Estimates from a network trained on simulations for real and hypothetical materials (not simulated directly)

an ML model of a dielectric-dependent hybrid + SOC predicts that the interface of KNbO3 with BiGaO3, (001) orientation, at the in-plane lattice constant of KNbO3 (remark: this method failed a lab check) has a CBO (BiGaO3 relative to KNbO3) of 0.94 eV.
ML-r2SCAN+rVV10 gives Pt3Sn(111) on PdSi(111) (MnP structure) (remark: this method failed a lab check) a work of separation W_sep of 2.97 J/m2.
ML-r2SCAN+rVV10 predicts that TiAl2Cd14Te2Se17 (Pma2) (remark: without LO-TO splitting) has a highest Γ-point phonon frequency of 364 cm⁻¹.
ML-r2SCAN+D3 predicts that a-Ga0.12Ge0.06As0.11Se0.71 (remark: a learned potential made the glass) has a ΔE_f of -0.18 eV/atom.
an ML model of a dielectric-dependent hybrid + SOC predicts that the interface of Ba0.5Sr0.5Ti0.5Ge0.5O3 with SrSnO3, (001) orientation, at the in-plane lattice constant of SrZrO3 (remark: this method failed a lab check) has a VBO (Ba0.5Sr0.5Ti0.5Ge0.5O3 relative to SrSnO3) of 0.90 eV.
ML-r2SCAN gives EuSi3 (Pm-3m) a G of 68 GPa.
ML-r2SCAN+U and HSE06 gives Ti2(SO4)3 (P-1) a static k value of 7.7.
ML-r2SCAN predicts that W3Zr on amorphous ZrO2 (remark: a learned potential made the glass; this method failed a lab check) has an effective work function of the metal on the dielectric of 3.83 eV.